Machine-learning estimates, not calculations

Pm-3n Nb3Sn(110) on Pnma Sr3SiO(100) was studied in surrogate r²SCAN+rVV10 (remark: this method failed a lab check: work of separation), where its work of separation (WoS) equals 1.9 J/m2.

Pnma Ca2GeO4(100) on I4/mmm Sr4P2O(110) was studied in surrogate r²SCAN+rVV10, where its work of separation (WoS) equals 1 J/m2.

Within surrogate r²SCAN+rVV10, a film of NiGe(001) on Nb$_{3}$Se$_{4}$(10$\bar{1}$0) is found to have a work of separation (WoS) of 1.5 J/m2.

Within surrogate r²SCAN+rVV10, a film of Cu$_{6}$Sn$_{5}$(001) on K(100) is found to have a work of separation (WoS) of 1.2 J/m2.

a film of CuAu(110) on SrSn(111) was studied in surrogate r²SCAN+rVV10, where its work of separation (WoS) equals 1.9 J/m2.

Pm-3m TmTl(110) on P3221 SiO2(10-10) was studied in surrogate r²SCAN+rVV10 (remark: this method failed a lab check: work of separation), where its work of separation (WoS) equals 3 J/m2.

Im-3m Ta(100) on Fm-3m GdSb(100) was studied in surrogate r²SCAN+rVV10, where its work of separation (WoS) equals 2.7 J/m2.

P3121 IrGe4(10-10) on Fm-3m K2O(111) was studied in surrogate r²SCAN+rVV10 (remark: this method failed a lab check: work of separation), where its work of separation (WoS) equals 0.7 J/m2.

Fm-3m Ir2P(110) on Cmcm HfGe2(021) was studied in surrogate r²SCAN+rVV10, where its work of separation (WoS) equals 2.8 J/m2.

a film of Ir$_{4}$Si$_{5}$(001) on In(101) was studied in surrogate r²SCAN+rVV10, where its work of separation (WoS) equals 2 J/m2.

Within surrogate r²SCAN+rVV10, a film of Pt(111) on Ti$_{2}$InN(0001) is found to have a work of separation (WoS) of 6.2 J/m2.

a film of LiRhO$_{2}$(10$\bar{1}$4) on BaAu$_{2}$P$_{4}$(111) was studied in surrogate r²SCAN+rVV10, where its work of separation (WoS) equals 1.4 J/m2.

a film of InBi(001) on SiO$_{2}$(001) (P4$_{1}$2$_{1}$2) was studied in surrogate r²SCAN+rVV10 (remark: this method failed a lab check: work of separation), where its work of separation (WoS) equals 0.9 J/m2.

a film of TaSe$_{3}$(001) on NiS(11$\bar{2}$0) was studied in surrogate r²SCAN+rVV10, where its work of separation (WoS) equals 0.5 J/m2.

a RuAl(110) coating on Ta$_{2}$C(01$\bar{1}$2) was studied in surrogate r²SCAN+rVV10 (remark: this method has passed no lab check, and failed one on pairs that react), where its interfacial cleavage energy equals 4 J/m2.

Within surrogate r²SCAN+rVV10, a film of Ta$_{6}$S(001) on ZrB$_{2}$(11$\bar{2}$0) is found to have a work of separation (WoS) of 5.5 J/m2.

a film of LuMg(110) on NdMg$_{2}$(110) was studied in surrogate r²SCAN+rVV10, where its work of separation (WoS) equals 2 J/m2.

Within surrogate r²SCAN+rVV10, a film of AcOBr(001) on Cu$_{2}$ZnGeTe$_{4}$(001) is found to have a work of separation (WoS) of 0.4 J/m2.

Within surrogate r²SCAN+rVV10, a film of PmPo(100) on WSi$_{2}$(001) is found to have a work of separation (WoS) of 2.1 J/m2.

Within surrogate r²SCAN+rVV10, a film of MgTi$_{2}$O$_{5}$(001) on cubic CdS(110) is found to have a work of separation (WoS) of 0.6 J/m2.

Within surrogate r²SCAN+rVV10, a film of Hf(10$\bar{1}$1) on ZnO(0001)A (remark: this method failed a lab check: work of separation) is found to have a work of separation (WoS) of 3.9 J/m2.

Within surrogate r²SCAN+rVV10, Pmmn Cu3Al(021) on P63/mmc C(0001) is found to have a work of separation (WoS) of 0.4 J/m2.

Within surrogate r²SCAN+rVV10, a film of ZrTe(10$\bar{1}$1) on SiS$_{2}$(010) (remark: this method failed a lab check: work of separation) is found to have a work of separation (WoS) of 1 J/m2.

Within surrogate r²SCAN+rVV10, a film of MgMoN$_{2}$(10$\bar{1}$0) on GaAs(110) is found to have a work of separation (WoS) of 1.1 J/m2.